Surrogate-model predictions for possibly hypothetical materials

ML-r²SCAN+rVV10 run on amorphous Te-Cu (22 at.% Cu, balance Te) (remark: a learned potential made the glass) finished: mass density = 5.94 g/cm3
ML-r²SCAN+rVV10 run on amorphous Si94Sc6 oxynitride with 27% N (remark: a learned potential made the glass) finished: mass density = 2.56 g/cm3
ML-r²SCAN+rVV10 run on amorphous Te-As-Ca (33 at.% As and 28 at.% Ca, balance Te) (remark: a learned potential made the glass) finished: mass density = 4.60 g/cm3
ML-r²SCAN+rVV10 run on amorphous Te-Ge-Se (16 at.% Ge and 10 at.% Se, balance Te) (remark: a learned potential made the glass) finished: mass density = 5.36 g/cm3
ML-r²SCAN+rVV10 run on amorphous Zn70Sn18Al12 oxide (remark: a learned potential made the glass) finished: mass density = 5.56 g/cm3
ML-r²SCAN+rVV10 run on amorphous Si86Cu14 oxide (remark: a learned potential made the glass) finished: mass density = 2.46 g/cm3
ML-r2SCAN run on amorphous Co-B-Fe-P (23 at.% B, 5 at.% Fe and 4 at.% P, balance Co) (remark: a learned potential made the glass) finished: mass density = 8.06 g/cm3
ML-r2SCAN run on amorphous W67Al28Ni5 (remark: a learned potential made the glass) finished: mass density = 14.37 g/cm3
ML-r²SCAN+rVV10 run on amorphous gallium tantalum zirconium oxide (Ga0.48Ta0.27Zr0.25O1.895) (remark: a learned potential made the glass) finished: mass density = 6.10 g/cm3
ML-r²SCAN+rVV10 run on amorphous S-Ni-Te-Ge (7 at.% Ni, 7 at.% Te and 5 at.% Ge, balance S) (remark: a learned potential made the glass) finished: mass density = 2.63 g/cm3
ML-r²SCAN+rVV10 run on amorphous tantalum hafnium silicon oxide (Ta0.69Hf0.17Si0.14O2.345) (remark: a learned potential made the glass) finished: mass density = 7.04 g/cm3
ML-r²SCAN+rVV10 run on amorphous (Al0.42Ga0.37Bi0.21)2O3 (remark: a learned potential made the glass) finished: mass density = 5.35 g/cm3
ML-r²SCAN+rVV10 run on amorphous Y-Se-S (35 at.% Se and 13 at.% S, balance Y) (remark: a learned potential made the glass) finished: mass density = 5.03 g/cm3
ML-r²SCAN+rVV10 run on amorphous bismuth titanium oxide (Bi0.66Ti0.34O1.67) (remark: a learned potential made the glass) finished: mass density = 7.42 g/cm3
ML-r²SCAN+rVV10 run on amorphous titanium gallium silicon oxide (Ti0.72Ga0.2Si0.08O1.9) (remark: a learned potential made the glass) finished: mass density = 3.96 g/cm3
ML-r²SCAN+rVV10 run on amorphous tin niobium zinc oxide (Sn0.42Nb0.38Zn0.2O1.99) (remark: a learned potential made the glass) finished: mass density = 5.62 g/cm3
ML-r²SCAN+rVV10 run on amorphous Ge-Te-Se (39 at.% Te and 14 at.% Se, balance Ge) (remark: a learned potential made the glass) finished: mass density = 5.34 g/cm3
ML-r²SCAN+rVV10 run on amorphous aluminum lanthanum niobium oxide (Al0.61La0.2Nb0.19O1.69) (remark: a learned potential made the glass) finished: mass density = 4.35 g/cm3
ML-r²SCAN+rVV10 run on amorphous tellurium tantalum oxide (Te0.51Ta0.49O2.245) (remark: a learned potential made the glass) finished: mass density = 6.48 g/cm3
ML-r²SCAN+rVV10 run on amorphous Al-Hf-Ge-O (cation ratio Al:Hf:Ge = 83:11:6) (remark: a learned potential made the glass) finished: mass density = 4.22 g/cm3
ML-r²SCAN+rVV10 run on amorphous Se-Te-Ta (26 at.% Te and 25 at.% Ta, balance Se) (remark: a learned potential made the glass) finished: mass density = 6.59 g/cm3
ML-r²SCAN+rVV10 run on amorphous yttrium tantalum oxide (Y0.55Ta0.45O1.95) (remark: a learned potential made the glass) finished: mass density = 6.79 g/cm3
ML-r²SCAN+rVV10 run on amorphous tantalum lanthanum aluminum oxide (Ta0.59La0.28Al0.13O2.09) (remark: a learned potential made the glass) finished: mass density = 7.04 g/cm3
ML-r²SCAN+rVV10 run on amorphous Sb-Se-Te-Ge (27 at.% Se, 27 at.% Te and 16 at.% Ge, balance Sb) (remark: a learned potential made the glass) finished: mass density = 5.43 g/cm3